Estimated by a model fitted to DFT

Within ML-predicted r2SCAN+rVV10, Li(110) bonded to CaTiO3(001) (orthorhombic perovskite type) (remark: this method failed a lab check: a work of adhesion's change between two substrates) is found to have an interfacial cleavage energy of 1.3 J/m^2.
Pnma NiSi(001) on I4/mmm Ca4Sb2O(001) was studied in ML-predicted r2SCAN+rVV10 (remark: this method failed a lab check: work of separation), where its work of separation (WoS) equals 1.3 J/m^2.
Within ML-predicted r2SCAN+rVV10, Cu2SnTe3(121) on Tc(10-11) is found to have a work of separation (WoS) of 2.7 J/m^2.
Within ML-predicted r2SCAN+rVV10, Ti3AlC2(0001) on Nb5N6(0001) is found to have a work of separation (WoS) of 2.1 J/m^2.
V8N(110) on Ba2ZnN2(001) was studied in ML-predicted r2SCAN+rVV10 (remark: this method failed a lab check: work of separation), where its work of separation (WoS) equals 2.2 J/m^2.
Within ML-predicted r2SCAN+rVV10, V8N(100) on ZrMo2(110) is found to have a work of separation (WoS) of 5 J/m^2.
Within ML-predicted r2SCAN+rVV10, P4/mmm MnPt(101) on Fm-3m Co(100) is found to have a work of separation (WoS) of 4.1 J/m^2.
Pnma BaCl2(001) on I222 Ag2BaSnS4(010) was studied in ML-predicted r2SCAN+rVV10, where its work of separation (WoS) equals 0.4 J/m^2.
Cu(001) bonded to YF3(111) (β-YF3 type) was studied in ML-predicted r2SCAN+rVV10 (remark: this method failed a lab check: a work of adhesion's change between two substrates), where its interfacial cleavage energy equals 0.6 J/m^2.
Within ML-predicted r2SCAN+rVV10, ZnGa2Se4(100) on Cu3TaS4(100) is found to have a work of separation (WoS) of 0.5 J/m^2.
Fm-3m Cu(110) on Fd-3m LuRh2(110) was studied in ML-predicted r2SCAN+rVV10, where its work of separation (WoS) equals 4.1 J/m^2.
ScB12(100) on ZrTe(10-10) was studied in ML-predicted r2SCAN+rVV10, where its work of separation (WoS) equals 0.7 J/m^2.
Within ML-predicted r2SCAN+rVV10, PdCoO2(0001) on SrZnO2(001) (remark: this method failed a lab check: work of separation) is found to have a work of separation (WoS) of 2.1 J/m^2.
Within ML-predicted r2SCAN+rVV10, Cmc21 BaZnF4(110) on P42/nmc HfO2(001) is found to have a work of separation (WoS) of 1.3 J/m^2.
Within ML-predicted r2SCAN+rVV10, V(110) bonded to B-terminated ScB2(11−21) (aluminium diboride type) (remark: this method has passed no lab check, and failed one on pairs that react) is found to have an interfacial cleavage energy of 5.3 J/m^2.
Im-3m V(100) on P63/mmc AuSn(10-11) was studied in ML-predicted r2SCAN+rVV10, where its work of separation (WoS) equals 3.2 J/m^2.